## β-Ga0.75Al1.25O3/β-Ga0.5Al1.5O3 heterojunction (substrate: β-AlGaO3(001))
an ML model of a dielectric-dependent hybrid + SOC results
remark: this method failed a lab check
conduction band discontinuity ΔE_c (positive if higher in the second layer): 0.2 eV

## Ca0.5Sr0.5TiO3/CaHfO3 heterojunction (substrate: Ba0.5Pb0.5TiO3(001))
an ML model of a dielectric-dependent hybrid + SOC results
remark: this method failed a lab check
conduction band discontinuity ΔE_c (positive if higher in the second layer): 2.5 eV

## NaSbO3/AgNb0.5Ta0.5O3 heterojunction (substrate: AgTa0.25Nb0.75O3(001))
an ML model of a dielectric-dependent hybrid + SOC results
remark: this method failed a lab check
conduction band discontinuity ΔE_c (positive if higher in the second layer): 0.9 eV

## β-Ga1.25Al0.75O3/β-Ga0.75Al1.25O3 heterojunction (substrate: β-In0.25Ga1.75O3(−201))
an ML model of a dielectric-dependent hybrid + SOC results
remark: this method failed a lab check
conduction band discontinuity ΔE_c (positive if higher in the second layer): 0.4 eV

## LaScO3/KTaO3 on BaHf0.75Sn0.25O3(001)
an ML model of a dielectric-dependent hybrid + SOC results
remark: this method failed a lab check
conduction band discontinuity ΔE_c (positive if higher in the second layer): -2.4 eV

## β-Ga1.75In0.25O3/β-Ga0.75Al1.25O3 heterojunction (substrate: β-Al0.75In0.25GaO3(001))
an ML model of a dielectric-dependent hybrid + SOC results
remark: this method failed a lab check
conduction band discontinuity ΔE_c (positive if higher in the second layer): 1.3 eV

## LaSc0.25Al0.75O3/NaSb0.5Ta0.5O3 heterojunction (substrate: PbSnO3(001))
an ML model of a dielectric-dependent hybrid + SOC results
remark: this method failed a lab check
conduction band discontinuity ΔE_c (positive if higher in the second layer): -1.5 eV

## NaSbO3/Pb0.5Sr0.5TiO3 heterojunction (substrate: NdScO3(001))
an ML model of a dielectric-dependent hybrid + SOC results
remark: this method failed a lab check
conduction band discontinuity ΔE_c (positive if higher in the second layer): 1.4 eV

## PbGeO3/Sr0.5Ba0.5TiO3 heterojunction (substrate: PbHf0.5Ge0.5O3(001))
an ML model of a dielectric-dependent hybrid + SOC results
remark: this method failed a lab check
conduction band discontinuity ΔE_c (positive if higher in the second layer): 1.7 eV

## BaZrO3/LaSc0.75Lu0.25O3 on LaInO3(001)
an ML model of a dielectric-dependent hybrid + SOC results
remark: this method failed a lab check
conduction band discontinuity ΔE_c (positive if higher in the second layer): 1.4 eV

## KTaO3/NaTaO3 on KTa0.5Sb0.5O3(001)
an ML model of a dielectric-dependent hybrid + SOC results
remark: this method failed a lab check
conduction band discontinuity ΔE_c (positive if higher in the second layer): 0.3 eV

## PbSnO3/PbTi0.5Sn0.5O3 heterojunction (substrate: Ba0.5Pb0.5SnO3(001))
an ML model of a dielectric-dependent hybrid + SOC results
remark: this method failed a lab check
conduction band discontinuity ΔE_c (positive if higher in the second layer): 0.4 eV

## LaGaO3/La0.5Bi0.5Al0.25Sc0.75O3 on PbZr0.5Ge0.5O3(001)
an ML model of a dielectric-dependent hybrid + SOC results
remark: this method failed a lab check
conduction band discontinuity ΔE_c (positive if higher in the second layer): -0.9 eV

## LaY0.25Al0.75O3/NaNb0.75Ta0.25O3 heterojunction (substrate: NaNb0.75Sb0.25O3(001))
an ML model of a dielectric-dependent hybrid + SOC results
remark: this method failed a lab check
conduction band discontinuity ΔE_c (positive if higher in the second layer): -2.8 eV

## PbTiO3/BaSnO3 heterojunction (substrate: Sr0.5Ca0.5TiO3(001))
an ML model of a dielectric-dependent hybrid + SOC results
remark: this method failed a lab check
conduction band discontinuity ΔE_c (positive if higher in the second layer): -0.3 eV

## Sr0.5Pb0.5Zr0.5Hf0.5O3/KTaO3 heterojunction (substrate: SrTiO3(001))
an ML model of a dielectric-dependent hybrid + SOC results
remark: this method failed a lab check
conduction band discontinuity ΔE_c (positive if higher in the second layer): -1.3 eV

## PbSnO3/RbSbO3 heterojunction (substrate: SrTiO3(001))
an ML model of a dielectric-dependent hybrid + SOC results
remark: this method failed a lab check
conduction band discontinuity ΔE_c (positive if higher in the second layer): -2.6 eV

## PbTiO3/K0.5Ag0.5Nb0.75Sb0.25O3 heterojunction (substrate: SrTiO3(001))
an ML model of a dielectric-dependent hybrid + SOC results
remark: this method failed a lab check
conduction band discontinuity ΔE_c (positive if higher in the second layer): -0.4 eV

## β-In0.5Al1.5O3/β-Ga1.5Al0.5O3 heterojunction (substrate: β-Al0.75Ga1.25O3(010))
an ML model of a dielectric-dependent hybrid + SOC results
remark: this method failed a lab check
conduction band discontinuity ΔE_c (positive if higher in the second layer): -0.3 eV

## Ca0.5Pb0.5Zr0.75Sn0.25O3/BiScO3 heterojunction (substrate: SrTiO3(001))
an ML model of a dielectric-dependent hybrid + SOC results
remark: this method failed a lab check
conduction band discontinuity ΔE_c (positive if higher in the second layer): -1.0 eV

## LaInO3/SrZr0.5Hf0.5O3 on Ba0.5Ca0.5Zr0.25Hf0.75O3(001)
an ML model of a dielectric-dependent hybrid + SOC results
remark: this method failed a lab check
conduction band discontinuity ΔE_c (positive if higher in the second layer): 0.6 eV

## Sr0.5Ca0.5Hf0.5Sn0.5O3/LaGa0.25Sc0.75O3 on Ba0.5Sr0.5HfO3(001)
an ML model of a dielectric-dependent hybrid + SOC results
remark: this method failed a lab check
conduction band discontinuity ΔE_c (positive if higher in the second layer): 0.4 eV

## PbTiO3/KNbO3 on Sr0.5Pb0.5Zr0.25Sn0.75O3(001)
an ML model of a dielectric-dependent hybrid + SOC results
remark: this method failed a lab check
conduction band discontinuity ΔE_c (positive if higher in the second layer): -0.4 eV

## SrGe0.75Zr0.25O3/PbGe0.75Zr0.25O3 heterojunction (substrate: NdGaO3(001))
an ML model of a dielectric-dependent hybrid + SOC results
remark: this method failed a lab check
conduction band discontinuity ΔE_c (positive if higher in the second layer): -0.7 eV

## Sr0.5Ca0.5SnO3/SrTiO3 on LaInO3(001)
an ML model of a dielectric-dependent hybrid + SOC results
remark: this method failed a lab check
conduction band discontinuity ΔE_c (positive if higher in the second layer): 0.0 eV

## PbSn0.25Zr0.75O3/K0.5Na0.5Ta0.5Nb0.5O3 heterojunction (substrate: PbZrO3(001))
an ML model of a dielectric-dependent hybrid + SOC results
remark: this method failed a lab check
conduction band discontinuity ΔE_c (positive if higher in the second layer): -1.0 eV

## Ca0.5Pb0.5Zr0.5Hf0.5O3/SrZrO3 heterojunction (substrate: Sr0.5Pb0.5HfO3(001))
an ML model of a dielectric-dependent hybrid + SOC results
remark: this method failed a lab check
conduction band discontinuity ΔE_c (positive if higher in the second layer): 0.0 eV

## NaTaO3/KTaO3 heterojunction (substrate: BaSnO3(001))
an ML model of a dielectric-dependent hybrid + SOC results
remark: this method failed a lab check
conduction band discontinuity ΔE_c (positive if higher in the second layer): -0.3 eV

## Ca0.5Pb0.5Zr0.5Hf0.5O3/LaY0.75Ga0.25O3 heterojunction (substrate: PbHfO3(001))
an ML model of a dielectric-dependent hybrid + SOC results
remark: this method failed a lab check
conduction band discontinuity ΔE_c (positive if higher in the second layer): 1.0 eV

## KNb0.75Ta0.25O3/LaSc0.75Ga0.25O3 heterojunction (substrate: KTa0.25Nb0.75O3(001))
an ML model of a dielectric-dependent hybrid + SOC results
remark: this method failed a lab check
conduction band discontinuity ΔE_c (positive if higher in the second layer): 3.4 eV

## KSbO3/K0.5Ag0.5Ta0.75Nb0.25O3 heterojunction (substrate: KNbO3(001))
an ML model of a dielectric-dependent hybrid + SOC results
remark: this method failed a lab check
conduction band discontinuity ΔE_c (positive if higher in the second layer): 2.4 eV

## PbHf0.5Zr0.5O3/Sr0.5Ba0.5TiO3 heterojunction (substrate: SrZr0.5Hf0.5O3(001))
an ML model of a dielectric-dependent hybrid + SOC results
remark: this method failed a lab check
conduction band discontinuity ΔE_c (positive if higher in the second layer): -0.8 eV